Ba2CuInS4 (P1) was studied in ML-r²SCAN+rVV10, where its αV/3 at 300 K equals 15 10⁻⁶/K.
Sr2Ni2Al (C2/c, monoclinic) was studied in ML-r2SCAN, where its compression modulus equals 50 GPa.
The (201) surface plane of La4Bi2S9 (Pnma, orthorhombic) (from the bulk band edges) was studied in ML-HSE06, where its VBM depth below vacuum equals 5.7 eV.
the rock-salt TbAs(100)/orthorhombic PtSi(101) interface, coincidence cell 2 was studied in ML-r²SCAN+rVV10 (remark: this method failed a lab check), where its work of separation per unit area equals 1.7 J/m^2.
Ba2Bi2O2Te3 (C2/m) was studied in ML-r²SCAN+rVV10, where its effective mass of a hole (m*h) equals 0.4 mₑ.
Y2CoNiMn (P4/mmm, tetragonal) was studied in ML-r2SCAN, where its E_f equals -0.1 eV per atom.
monolayer MoSSe (Se side down) on Ni(111) was studied in ML-r²SCAN+rVV10, where its Wad (unrelaxed) equals 1.2 J/m^2.
Co3GaC (Pm-3m, cubic) was studied in ML-r2SCAN, where its estimated bandgap energy equals 0.0 eV.